compound & symmetry & system & theory & remark & result \\
\hline
CdAlCl$_{4}$ homobilayer & - & - & ML-r²SCAN+rVV10 & this method failed a lab check & work of separation 0.165 J/m² \\
Li2Ge & R-3m & - & ML-r²SCAN, from the Fermi surface & - & mean plasma frequency 4.44 eV \\
monoclinic cesium fluorochromate & Cc, No. 9 & F–O antisite pair, charge: 0 & ML-DFT (r2SCAN) & - & energy to exchange two nearby atoms 1.20 eV \\
amorphous Te$_{42}$Sb$_{21}$Ge$_{20}$La$_{17}$ & - & - & ML-r²SCAN+rVV10 & a learned potential made the glass & formation energy -0.42 eV/atom \\
(210)-oriented cubic Cu$_{2}$ZrGe surface & Fm$\bar{3}$m & - & ML-DFT (r2SCAN) & - & surface energy 1.10 J/m² \\
orthorhombic Sc$_{8}$Zn$_{8}$Rh$_{7}$Au$_{2}$ & Pnma & - & ML-DFT (r2SCAN) & - & estimated band gap 0.00 eV \\
junction between β-Al$_{0.75}$In$_{0.5}$Ga$_{0.75}$O$_{3}$ and β-Al$_{0.25}$In$_{0.25}$Ga$_{1.5}$O$_{3}$, pseudomorphic on β-Al$_{0.25}$Ga$_{1.75}$O$_{3}$(001) & - & - & an ML model of a dielectric-dependent hybrid + SOC & this method failed a lab check & hole barrier from the first layer into the second 0.10 eV \\
monoclinic C$_{8}$H$_{6}$Cd$_{2}$I$_{4}$N$_{4}$ & P2$_{1}$/c & - & ML-r²SCAN+rVV10 & - & hole mass 2.07 m_e \\
junction between β-(Al$_{0.375}$Ga$_{0.625}$)$_{2}$O$_{3}$ and β-Al$_{1.5}$In$_{0.25}$Ga$_{0.25}$O$_{3}$, pseudomorphic on β-AlIn$_{0.25}$Ga$_{0.75}$O$_{3}$(001) & - & - & an ML model of a dielectric-dependent hybrid + SOC & this method failed a lab check & electron barrier from the first layer into the second 0.23 eV \\
TiCu on top of AlSb (001) & - & - & ML-r²SCAN with HSE06 band edges & this method failed a lab check & electron barrier 0.89 eV \\
amorphous Si67Mg27P6 oxide & - & - & ML-r²SCAN+rVV10 & a learned potential made the glass & density 2.47 g/cm³ \\
tetragonal PuNbNi$_{2}$Sn$_{5}$ & P4/mbm & - & ML-DFT (r2SCAN) & - & formation energy -0.24 eV per atom \\